* rubidium sodium bismuth bromide Rb₂NaBiBr₆ [#164]: ML-r2SCAN+rVV10 mean electron mass 0.68 electron masses
* KNa2PO4 [P-1]: ML-r2SCAN, without spin-orbit coupling, over all directions mean electron mass 0.51 electron masses
* Li3Sc2B4N3O6 [R-3]: ML-r2SCAN+rVV10 mean electron mass 2.21 electron masses
* K4Co2Si3Ge3O16 [P212121]: ML-r2SCAN+U mean electron mass 0.53 electron masses
* K2TaF7 [Pnma]: ML-r2SCAN mean electron mass 26.9 electron masses
* K2Ag2SrCl6 [C2/m]: ML-r2SCAN+rVV10 mean electron mass 0.51 electron masses
* Ca1 O6 Si1 Te1 [#149]: ML-r2SCAN mean electron mass 0.61 electron masses
* Cd3 Ge1 S4 [#6]: ML-r2SCAN+rVV10 mean electron mass 0.34 electron masses
* hafnium zirconium tin oxide Hf₂Zr₃Sn₂O₁₂ [#148]: ML-r2SCAN mean electron mass 1.49 electron masses
* terbium selenide Tb₂Se₃ [#70]: ML-r2SCAN mean electron mass 0.43 electron masses
* Ge1 Hg1 Na2 Te4 [#82]: ML-r2SCAN mean electron mass 0.42 electron masses
* ScAu(SeO3)2 [C2/m]: ML-r2SCAN mean electron mass 1.10 electron masses
* C₁₃H₁₁N₃O₂ [#2]: ML-r2SCAN+rVV10 mean electron mass 6.9 electron masses
* RbAgCoCl4 [Immm]: ML-r2SCAN+U+rVV10 mean electron mass 17.9 electron masses
* Ba1 K3 Np1 Pb2 S9 U1 [#12]: ML-r2SCAN+rVV10 mean electron mass 12.4 electron masses
* B2 H8 Sr1 [#8]: ML-r2SCAN mean electron mass 0.91 electron masses
* In2 S1 Te2 [#12]: ML-r2SCAN+rVV10 mean electron mass 0.35 electron masses
* Ce1 Mg1 O6 Te1 [#146]: ML-r2SCAN mean electron mass 35 electron masses
* O3 P1 Rb1 [#4]: ML-r2SCAN mean electron mass 0.52 electron masses
* Cr1 F1 Rb1 S3 [#9]: ML-r2SCAN mean electron mass 3.4 electron masses
* bismuth cadmium sulfide Bi₄CdS₇ [#8]: ML-r2SCAN+rVV10 mean electron mass 0.31 electron masses
* Ag2 Ge1 S4 Si1 [#31]: ML-r2SCAN mean electron mass 0.65 electron masses
* Ba1 Bi1 Gd1 O6 Sr1 [#2]: ML-r2SCAN mean electron mass 0.65 electron masses
* sodium palladium oxide Na₄PdO₅ [#79]: ML-r2SCAN mean electron mass 9.9 electron masses
* bismuth tin sulfide Bi₄SnS₇ [#11]: ML-r2SCAN+rVV10 mean electron mass 0.33 electron masses
* Ga4 O10 Pb2 Si1 [#43]: ML-r2SCAN mean electron mass 1.19 electron masses
* BaGe2O4 [Pna21]: ML-r2SCAN mean electron mass 1.37 electron masses
* B2 Cu1 O16 S4 [#2]: ML-r2SCAN mean electron mass 35 electron masses
* yttrium nickel oxide Y₂Ni₂O₅ [#194]: ML-r2SCAN+U mean electron mass 1.93 electron masses
* Cs2 F5 Mo1 O1 [#107]: ML-r2SCAN+U+rVV10 mean electron mass 16.3 electron masses
* strontium titanium vanadium oxide SrTiV₂O₈ [#12]: ML-r2SCAN mean electron mass 1.36 electron masses
* cesium rubidium thallium chloride CsRbTl₂Cl₈ [#82]: ML-r2SCAN+rVV10 mean electron mass 0.82 electron masses